Machine-learning estimates, not calculations

Compound & Space group & Case & Method & Binding energy (positive if they attract) (C_O(-1) + Ca_Mg(0) → C_O–Ca_Mg(-1)) [eV] \\
\hline
MgO & Fm3̄m & C-Ca pair (C_O–Ca_Mg) & ML-estimated HSE & 0.14 \\